Estimated by a model fitted to DFT

monoclinic Ga2O3(100) on a monoclinic Li3TaO4(001) substrate
functional: estimated r²SCAN+rVV10
separation work: 1.81 J m-2

Pnma CaSnO3(001) on I-42d CuInS2(110)
functional: estimated r²SCAN+rVV10
separation work: 1.07 J m-2

Pmmn Cu3Al(100) on Pm-3m BaNbO3(111)
functional: estimated r²SCAN+rVV10
separation work: 2.57 J m-2

P41212 MgAs4(100) on P21/c La2Si2O7(001)
functional: estimated r²SCAN+rVV10
separation work: 1.19 J m-2

P63/mmc SrIn2P2(0001) on P63/mmc InSe(0001)
functional: estimated r²SCAN+rVV10
separation work: 0.71 J m-2

cubic SrTl(100) on a rhombohedral AgScO2(01-12) substrate
functional: estimated r²SCAN+rVV10
remark: this method failed a lab check: work of separation
separation work: 1.48 J m-2

bcc Mo(111) on a fcc Al(111) substrate
functional: estimated r²SCAN+rVV10
separation work: 3.96 J m-2

tetragonal ZrH2(101) on a C49 ZrSi2(021) substrate
functional: estimated r²SCAN+rVV10
separation work: 2.64 J m-2

L10 NbIr(100) on a monoclinic As2Se3(010) substrate
functional: estimated r²SCAN+rVV10
remark: this method failed a lab check: work of separation
separation work: 2.65 J m-2

cubic TaN(100) on a hexagonal MoTe2(0001) substrate
functional: estimated r²SCAN+rVV10
remark: this method failed a lab check: work of separation
separation work: 0.94 J m-2

cubic Ir(111) on a hexagonal Zn(10-10) substrate
functional: estimated r²SCAN+rVV10
separation work: 4.09 J m-2

R32 Ni3Se2(10-11) on P63/mmc AuSn(10-10)
functional: estimated r²SCAN+rVV10
separation work: 1.02 J m-2